Formula & Functional & Remark & ΔV$_{th}$ [V] \\
\hline
amorphous SiO$_2$/HfO$_2$ with a mixed-oxide dipole layer (50% Ga, 50% Yb) & ML-r2SCAN & a learned potential made the glass; this method failed a lab check; the HfO2 is largely crystalline & -0.07 \\
amorphous SiO$_2$/HfO$_2$ with a mixed-oxide dipole layer (50% Ba, 50% Pa) & ML-r2SCAN & a learned potential made the glass; this method failed a lab check; the HfO2 is largely crystalline & -0.69 \\
amorphous SiO$_2$/HfO$_2$ with a mixed-oxide dipole layer (75% Pm, 25% Ga) & ML-r2SCAN & a learned potential made the glass; this method failed a lab check; the HfO2 is largely crystalline & -0.44 \\
amorphous SiO$_2$/HfO$_2$ interface with 10.9×10¹⁴ cations per cm² (50% Lu, 50% Yb) added as an oxide layer & ML-r2SCAN & a learned potential made the glass; this method failed a lab check; the HfO2 is largely crystalline & -0.26 \\
amorphous SiO$_2$/HfO$_2$ interface with 10.9×10¹⁴ cations per cm² (50% Mg, 50% Ta) added as an oxide layer & ML-r2SCAN & a learned potential made the glass; this method failed a lab check; the HfO2 is largely crystalline & -0.16 \\
amorphous SiO$_2$/HfO$_2$ with a mixed-oxide dipole layer (50% B, 50% Pm) & ML-r2SCAN & a learned potential made the glass; this method failed a lab check; the HfO2 is largely crystalline & -0.37 \\
amorphous SiO2/HfO2 with an oxide layer of 50% Dy and 50% Y & ML-r2SCAN & a learned potential made the glass; this method failed a lab check; the HfO2 is largely crystalline & -0.39 \\
amorphous SiO2/HfO2 with an oxide layer of 75% Sr and 25% Nb & ML-r2SCAN & a learned potential made the glass; this method failed a lab check; the HfO2 is largely crystalline & -0.96 \\
amorphous SiO$_2$/HfO$_2$ with a mixed-oxide dipole layer (75% Sn, 25% Ge) & ML-r2SCAN & a learned potential made the glass; this method failed a lab check; the HfO2 is largely crystalline & -0.04 \\
amorphous SiO$_2$/HfO$_2$ with a mixed-oxide dipole layer (75% Y, 25% Li) & ML-r2SCAN & a learned potential made the glass; this method failed a lab check; the HfO2 is largely crystalline & -0.56 \\
a-SiO$_2$/a-HfO$_2$ (U oxide layer, 10.9×10¹⁴ cations cm⁻²) & ML-r2SCAN & a learned potential made the glass; this method failed a lab check; the HfO2 is largely crystalline & -0.26 \\
amorphous SiO2/HfO2 with an oxide layer of Gd, at 10.9×10¹⁴ cations/cm² & ML-r2SCAN & a learned potential made the glass; this method failed a lab check; the HfO2 is largely crystalline & -0.45 \\